Predictions of a model fitted to DFT for known or invented materials (not simulated directly).

ML-r2SCAN + spin-orbit coupling run on MoMg₂Se₃ (space group P1) finished: valence spin splitting coefficient α = 0.1796 eV Å
ML-r2SCAN + spin-orbit coupling run on Ra2Si (space group Fm-3m) finished: valence spin splitting coefficient α = 0.0000 eV Å